Values estimated by a neural network for possibly hypothetical materials (not simulated directly).

[ML-HSE06] ordered Zr0.75Ti0.25Sn in Pm: estimated band gap = 0.0 eV
[ML-r²SCAN] (110)-oriented MgCoCrSe4 surface in Imma: ionization energy = 5.4 eV
[ML-r2SCAN+rVV10] GaCrSe3 in Pnma, evaluated at temperature T = 300 K: isotopically pure lattice thermal conductivity = 11 W/(m K)
[ML-r2SCAN+rVV10] O16H20CoN14 in P-1: hole mass = 16 m_e
[ML-r²SCAN] Hf4C2TeSe in P-6m2: bulk modulus = 161 GPa
[ML-r²SCAN] amorphous ITZO (Sn:Zn:In = 53:37:10) (remark: a learned potential made the glass): static dielectric constant = 15
[ML-HSE06] TiTa4W4Ca in R3m: estimated band gap = 0.0 eV
[ML-HSE06] La2Au2As3 in C2/m: estimated band gap = 0.0 eV
[ML-r²SCAN] Ca2H3Br in P-3m1: formation energy = -1.1 eV/atom
[ML-r2SCAN+rVV10] BiN in R-3m: bulk modulus = 43 GPa
[ML-r2SCAN with HSE06 band edges] PtGe2 on top of Ge(110) (remark: this method failed a lab check): electron barrier = 0.7 eV
[ML-r²SCAN] titanium containing dissolved gallium at 400 kelvin: free energy of segregation to grain boundaries = -0.2 eV
[ML-GGA-PBEsol] Ca6Bi3Sb3Rh2 in R-3m, (0001) surface: surface energy = 0.5 J/m2
[ML-r2SCAN+rVV10] ordered Ba1.5Sr1.5Fe2O5 in Immm: hole mass = 2.1 m_e
[ML-r²SCAN] (103)-oriented MnFe2 surface in Immm: surface energy = 2.1 J/m2
[ML-r²SCAN] TiPdCuSn in F-43m: bulk modulus = 149 GPa